Estimates, from a fitted model

Columns: ML-estimated band gap energy [eV]; ML-estimated average atomic volume [Å³]; ML-estimated Debye temperature Θ_D [K]
Si0.05Ge0.95: 0.77, 22.5, 370
Sc0.92In0.08VO4: 3.39, 12.08, 486
Ge0.24Pb0.97Se0.76S0.03: 0.62, 28.2, 147
Rb0.92K0.08Sb2 (C2/m): 0.68, 39.7, 141
Ce0.91Al0.09O2: 3.14, 13.24, 450
CuAl0.06In0.94Te2: 1.04, 29.4, 196
Bi1 Fe3 S6 (No. 58): 0.63, 20.0, 264
Rb3H0.4Li3.6B7O14: 6.52, 12.13, 379